At the ML-r²SCAN+U level, SrMnSi₂O₆ (P2/c) shows a bulk modulus of 99 GPa.